Surrogate-model predictions

Compound  Theory  Remark  W_sep [J m-2]
Sc₂Se₃(001) deposited on AlInN₂(100) [wurtzite (11-20)]  ML-r²SCAN+rVV10  -  0.87
film of Na(110) on rock salt-structured TaC(110)  ML-r²SCAN+rVV10  this method has passed no lab check, and failed one on pairs that react  1.83
Nb₅Te₄(110) deposited on Cd(101̄1)  ML-r²SCAN+rVV10  -  0.89
P63/mmc Co(10-11) on Pm-3m Sc3InN(100)  ML-r²SCAN+rVV10  -  3.22
NiS(022̄1) deposited on monoclinic BiVO₄(111̄)  ML-r²SCAN+rVV10  this method failed a lab check: work of separation  0.47
Pnna SnWO4(010) on P42/nmc HfO2(100)  ML-r²SCAN+rVV10  -  0.83
Pnma PdGe(101) on Fm-3m Th(100)  ML-r²SCAN+rVV10  -  2.9
ZrB₂(101̄1) deposited on fcc Co(110)  ML-r²SCAN+rVV10  -  3.53
Fe(110) deposited on ZnGeAs₂(100)  ML-r²SCAN+rVV10  this method failed a lab check: work of separation  2.56
Cr(100) deposited on NdMg₂(110)  ML-r²SCAN+rVV10  -  2.39
CoPt(100) deposited on RbTbS₂(101̄4)  ML-r²SCAN+rVV10  this method failed a lab check: work of separation  1.66
Ca₃WO₆(101̄) deposited on Cu₃TaSe₄(110)  ML-r²SCAN+rVV10  -  1.24
Fe(111) deposited on Ag₂BaSnS₄(010)  ML-r²SCAN+rVV10  this method failed a lab check: work of separation  1.99
TiAl(001) deposited on Si₃Ge(112) [diamond structure (110)]  ML-r²SCAN+rVV10  this method failed a lab check: work of separation  4.06
ScPt(110) deposited on BeO(112̄0)  ML-r²SCAN+rVV10  this method failed a lab check: work of separation  0.78
TiH₂(101) deposited on CaCd₂P₂(101̄1)  ML-r²SCAN+rVV10  this method failed a lab check: work of separation  0.86
Fm-3m Pd(110) on Pm-3n Mo3Ge(100)  ML-r²SCAN+rVV10  -  4.79
Zr₂Ni(101) deposited on LaSe(100)  ML-r²SCAN+rVV10  -  1.83
P2/c InTaO4(010) on Pnma Ca2Sn(100)  ML-r²SCAN+rVV10  -  1.68
Co₂MnSi(111) deposited on KErS₂(0001)  ML-r²SCAN+rVV10  this method failed a lab check: work of separation  0.49
P4/mmm BaNb7O9(001) on I4/mmm ZrH2(101)  ML-r²SCAN+rVV10  -  1.26
ZrW₂(111) deposited on GaPO₄(101̄0)  ML-r²SCAN+rVV10  this method failed a lab check: work of separation  2.28
cubic La(111) deposited on ZrIr₃(111)  ML-r²SCAN+rVV10  -  3.67
Pm-3m SrHg(110) on P-3m1 Co2AlSi2(0001)  ML-r²SCAN+rVV10  -  1.99
Pm-3n Cr3Si(111) on Fm-3m KCl(100)  ML-r²SCAN+rVV10  this method failed a lab check: work of separation  0.53
I4/mmm TiAl3(001) on Fm-3m TaC(100)  ML-r²SCAN+rVV10  -  2.72
F-43m AgI(110) on P63/mmc CuScO2(10-10)  ML-r²SCAN+rVV10  -  0.32
MnAl(001) deposited on cubic TaN(100)  ML-r²SCAN+rVV10  -  3.11
TmAu(110) deposited on TiTc(110)  ML-r²SCAN+rVV10  -  3.21
I41/a CaZnF4(112) on F-43m GaP(111)B  ML-r²SCAN+rVV10  -  0.82
cubic SrZrO₃(100) deposited on BaZnO₂(011̄2)  ML-r²SCAN+rVV10  -  1.71
ZnCl₂(010) deposited on monoclinic Al₂O₃(100)  ML-r²SCAN+rVV10  -  0.4